Rough figures, taken from calculations and perturbed at random.

For the BP(110) (F-43m)/Si3N4(10-10) (P63/m) heterojunction, the conduction offset (film less substrate) expected from approximate r2SCAN+rVV10 with HSE06 band edges is -2.78 eV.
Approximate r2SCAN+rVV10 with HSE06 band edges | Pa-3 FeS2(100) on Cmc21 SrBi2Ta2O9(100) | conduction offset (film less substrate) | 0.12 eV
Method: approximate r2SCAN+rVV10 with HSE06 band edges; property: conduction offset (film less substrate); structure: the Cs2TeCl6(110) (Fm-3m)/PbSe(110) (Fm-3m) heterojunction; value: about 0.33 eV.
For the conduction offset (film less substrate) of the Lu2O3(110) (Ia-3)/Sc2O3(110) (Ia-3) heterojunction, approximate r2SCAN+rVV10 with HSE06 band edges yields about 0.11 eV.
